ML estimates

ML-r2SCAN run on OsAsS (P2_1/c) finished: αV/3 at 300 K = 5 ×10⁻⁶ K⁻¹